Output of a DFT surrogate for materials that may not exist.

Y3Rh2 [P4132], (221) surface by ML-r²SCAN → surface formation energy 1.22 J m-2
monolayer InSe on Re(0001) by ML-r2SCAN+rVV10 with HSE06 band edges (remark: this method failed a lab check) → electron Schottky barrier 0.68 eV
Cu7Gd3GeP3O19 [P21, #4] by ML-r²SCAN → hole effective mass m_p* 18.4 m_0
amorphous SiTiYOxNy (Si:Ti:Y = 55:31:14, O:N = 65:35) by ML-r²SCAN (remark: a learned potential made the glass) → estimated energy gap including band tails 2.16 eV